Machine-learning estimates, not calculations

{"formula": "ordered Hf₀.₅Zr₀.₅O₂", "sg": "Pc, no. 7", "case": "Sr-Sb pair (Sr_Hf–Sb_Hf), ordered alloy phase", "xc": "ML-predicted HSE06", "remark": "shallow levels aren't counted", "(1+/1−) thermodynamic transition level above the valence band edge [eV]": 1.11}
{"formula": "monoclinic HfO2", "sg": "P21/c", "case": "F on O's site next to Nb on Hf's site", "xc": "estimated HSE06", "remark": "shallow levels aren't counted", "(1+/0) thermodynamic transition level above the valence band edge [eV]": 4.12}
{"formula": "θ-Al2O3", "sg": "C2/m", "case": "Li on Al's site next to Na on Al's site", "xc": "estimated HSE06", "remark": "shallow levels aren't counted", "(3−/4−) thermodynamic transition level above the valence band edge [eV]": 3.1}